# Surrogate-model predictions for known or invented materials (not simulated directly)

## NaNdO5RbTa(2-21) surface in P-1, from the bulk band edges
ML-hybrid DFT (HSE06) results
remark: 4f levels left out
ionization potential: 5.98 eV

## SrSO4 in Cmcm, (110) surface, from the bulk band edges
ML-DFT (r2SCAN) results
ionization potential: 7.52 eV